Properties predicted by machine learning for materials that may not exist (not calculations).

[ML-r2SCAN] Al₂La₆Pd (space group P-62m): resistivity–mean free path product (ρλ) = 26 ×10⁻¹⁶ Ω m²
[ML-r2SCAN] La8NTe3S3 (space group R-3m): resistivity–mean free path product (ρλ) = 52 ×10⁻¹⁶ Ω m²
[ML-r2SCAN] As₃FGa₈Li₂PbSb₃ (space group P-43m): resistivity–mean free path product (ρλ) = 45 ×10⁻¹⁶ Ω m²
[ML-r2SCAN] TiSc2Sb6 (space group C222): resistivity–mean free path product (ρλ) = 29 ×10⁻¹⁶ Ω m²
[ML-r2SCAN] Rh2AuHf4 (space group C2/m): resistivity–mean free path product (ρλ) = 17 ×10⁻¹⁶ Ω m²
[ML-r2SCAN] Co₂FeNb (space group Fm-3m): resistivity–mean free path product (ρλ) = 12 ×10⁻¹⁶ Ω m²
[ML-r2SCAN] La5PtZn2 (space group Pbam): resistivity–mean free path product (ρλ) = 26 ×10⁻¹⁶ Ω m²
[ML-r2SCAN] CrRuGaN (space group P-3m1): resistivity–mean free path product (ρλ) = 20 ×10⁻¹⁶ Ω m²
[ML-r2SCAN] Mn₂P₃ (space group C2/m): resistivity–mean free path product (ρλ) = 41 ×10⁻¹⁶ Ω m²
[ML-r2SCAN] AsMgPd₆ (space group Cmcm): resistivity–mean free path product (ρλ) = 17 ×10⁻¹⁶ Ω m²
[ML-r2SCAN] BaRuSn (space group P4/nmm): resistivity–mean free path product (ρλ) = 87 ×10⁻¹⁶ Ω m²
[ML-r2SCAN] Sc4RhNi2Ag (space group R-3m): resistivity–mean free path product (ρλ) = 11 ×10⁻¹⁶ Ω m²
[ML-r2SCAN] Al₅BaFe₆La₆ (space group P-3): resistivity–mean free path product (ρλ) = 40 ×10⁻¹⁶ Ω m²
[ML-r2SCAN] Li₁₆Sc₆Si₇ (space group Fm-3m): resistivity–mean free path product (ρλ) = 44 ×10⁻¹⁶ Ω m²
[ML-r2SCAN] Ge₄La₃Os₂ (space group C2/m): resistivity–mean free path product (ρλ) = 28 ×10⁻¹⁶ Ω m²
[ML-r2SCAN] CaCu₃O₉V₄ (space group Pm-3n): resistivity–mean free path product (ρλ) = 47 ×10⁻¹⁶ Ω m²
[ML-r2SCAN] Li4Zn5Sn3F4 (space group I4/mcm): resistivity–mean free path product (ρλ) = 40 ×10⁻¹⁶ Ω m²
[ML-r2SCAN] GaCu7 (space group C2/m): resistivity–mean free path product (ρλ) = 8 ×10⁻¹⁶ Ω m²
[ML-r2SCAN+rVV10] PtAuBi6 (space group R-3): resistivity–mean free path product (ρλ) = 16 ×10⁻¹⁶ Ω m²
[ML-r2SCAN] Pt2As (space group P63/mmc): resistivity–mean free path product (ρλ) = 13 ×10⁻¹⁶ Ω m²
[ML-r2SCAN] B₃Si₃W₁₀ (space group Fmm2): resistivity–mean free path product (ρλ) = 13 ×10⁻¹⁶ Ω m²
[ML-r2SCAN] In₂MgPt₂Y (space group P31m): resistivity–mean free path product (ρλ) = 13 ×10⁻¹⁶ Ω m²
[ML-r2SCAN] Cr₄Ge₃Sr (space group P4/mmm): resistivity–mean free path product (ρλ) = 27 ×10⁻¹⁶ Ω m²
[ML-r2SCAN] SrRhNiP2 (space group I-4m2): resistivity–mean free path product (ρλ) = 11 ×10⁻¹⁶ Ω m²